Estimated by a model fitted to DFT

monoclinic HfO2 (space group P21/c), vacancy of O next to interstitial Be by ML-estimated HSE06 (remark: shallow levels aren't counted) => 0/-1 charge-state transition energy above the VBM 5.09 eV
wurtzite AlN, Re on Al's site next to Y on Al's site by surrogate HSE06 (remark: shallow levels aren't counted) => ε(+2/+1) − E_V 2.15 eV
α-Al2O3, Ni atom at an interstitial site beside a Ca_Al substitution by estimated HSE06 (remark: shallow levels aren't counted) => position of the +2/+1 level above the VBM 1.25 eV
monoclinic ZrO2, complex of Nb substituting for Zr and Sn on the Zr site by estimated HSE06 (remark: shallow levels aren't counted) => ε(0/-1) − E_V 4.13 eV